Machine-learning estimates, not calculations

Q: What does ML-r2SCAN+rVV10 give for a NdSe(100) (Fm-3m)/HfO2(111) (Fm-3m) junction (remark: this method failed a lab check: work of separation)?
A: The work of separation is 1 J/m².

Task: estimate the ML-r2SCAN+rVV10 result for a Ga(010)/ZrSiO4(101) stack (remark: this method failed a lab check: a work of adhesion's change between two substrates).
Answer: work of separation 1.2 J/m²

Q: What does ML-r2SCAN+rVV10 give for a Ti(0001) (P63/mmc)/ScNi2(100) (Fd-3m) junction?
A: The work of separation is 4.2 J/m².

Q: What does ML-r2SCAN+rVV10 give for Fm-3m CaF2(110) on Pnma GdGaO3(001)?
A: The work of separation is 1.5 J/m².

Task: estimate the ML-r2SCAN+rVV10 result for a Cr5B3(112) (I4/mcm)/YGe(010) (Cmcm) junction.
Answer: work of separation 3.4 J/m²

Task: estimate the ML-r2SCAN+rVV10 result for a GaP(111)B (F-43m)/AgCuS(001) (Cmcm) junction.
Answer: work of separation 2.1 J/m²

Task: estimate the ML-r2SCAN+rVV10 result for Pm-3n Nb3Ge(100) on P4/nmm CaHCl(001) (remark: this method failed a lab check: work of separation).
Answer: work of separation 0.7 J/m²

Task: estimate the ML-r2SCAN+rVV10 result for Pnma CoB(001) on P63/mmc Zn(0001).
Answer: work of separation 2.8 J/m²

Task: estimate the ML-r2SCAN+rVV10 result for a Ni2B(101) (I4/mcm)/TiN(100) (Fm-3m) junction.
Answer: work of separation 2.3 J/m²

Task: estimate the ML-r2SCAN+rVV10 result for a ScTe(10-10) (P63/mmc)/K2PdCl4(100) (P4/mmm) junction (remark: this method failed a lab check: work of separation).
Answer: work of separation 0.2 J/m²

Task: estimate the ML-r2SCAN+rVV10 result for an IrGe(001) (Pnma)/LaZn5(10-10) (P6/mmm) junction.
Answer: work of separation 3.1 J/m²

Task: estimate the ML-r2SCAN+rVV10 result for Pm-3n Nb3Ge(110) on R-3m KBiS2(10-14) (remark: this method failed a lab check: work of separation).
Answer: work of separation 2.6 J/m²